Machine-learning estimates, not calculations

According to estimated HSE06, P on O's site next to interstitial Cr in monoclinic ZrO2 in P21/c (remark: shallow levels aren't counted) has a transition level above valence band (+1/0) of 3.25 eV.